About these data: all values are estimated by a machine-learned model of the named method and are neither calculated nor measured. Some random noise has been added.

Within the surrogate r2SCAN approximation, the segregation energy for amorphous SiO2 on Si(001) with interstitial S at the interface (remark: an idealized interface; a learned potential made the glass) takes the value -2.6 eV.
Estimated solute segregation energy (energy with the dopant at its preferred interface site less that with it in the semiconductor) for an interstitial F atom at the interface of Ti3Pd5 on Si(110) (remark: an idealized interface) (surrogate r2SCAN): about -0.94 eV.
In the surrogate r2SCAN description of an interface between amorphous La0.6Al0.4O1.5 and Ge(001) containing the Co interstitial (remark: an idealized interface; a learned potential made the glass), the best-site segregation energy is -0.9 eV.
The surrogate r2SCAN data give the interfacial dopant segregation energy for an interstitial Ru atom where NiSi2 (fluorite type) meets Si(110) (remark: an idealized interface) as -1.66 eV.
Question: For substitutional P where alpha-FeSi2 meets Si(001) (remark: an idealized interface), what is the bulk-to-interface segregation energy in surrogate r2SCAN? Answer: about -0.4 eV.
For a single N interstitial at the buried interface of amorphous Al0.6Nd0.4O1.5-covered Si(001) (remark: an idealized interface; a learned potential made the glass), the interface segregation energy at the surrogate r2SCAN level of theory is about -1.9 eV.
In the surrogate r2SCAN description of interstitial N located at the Si(001)/amorphous Ba0.8La0.2O1.1 boundary (remark: an idealized interface; a learned potential made the glass), the interfacial dopant segregation energy is about -3.5 eV.
Using surrogate r2SCAN, we find that the interfacial segregation energy (energy at the preferred interface site, taking the semiconductor interior as zero) for Sb substituting for Si at the junction of TiN and Si(111) (remark: an idealized interface) is -0.8 eV.
The short answer is that the surrogate r2SCAN interface segregation energy for one Mn atom in an interstitial position placed at the CoSi-on-Ge(001) interface (remark: an idealized interface) is -2.9 eV.
The surrogate r2SCAN number for the segregation energy (minimum dopant energy over interface sites minus its energy within the semiconductor) of one In atom in place of a host Si atom at the junction of Ti3Pt5 and Si(111) (remark: an idealized interface) is -0.9 eV.
The interface segregation energy obtained with surrogate r2SCAN for vanadium at an interstitial site sitting between the YGa2 film and the Si(111) surface (remark: an idealized interface) is -0.6 eV.
According to surrogate r2SCAN, the interfacial segregation energy for Ga occupying one Ge site at an interface site in the amorphous Ga2O3/Ge(001) stack (remark: an idealized interface; a learned potential made the glass) equals -0.1 eV.
For a system consisting of ZrSi on Ge(110) with S at an interstitial site at the interface (remark: an idealized interface), the surrogate r2SCAN interfacial segregation energy (energy at the preferred interface site, taking the semiconductor interior as zero) is about -2.7 eV.
With the surrogate r2SCAN functional, the interface segregation energy for an interstitial Cu atom at the plane of contact between Ag3Sn (relaxed from COD 9011118) and Si(001) (remark: an idealized interface) works out to -0.9 eV.
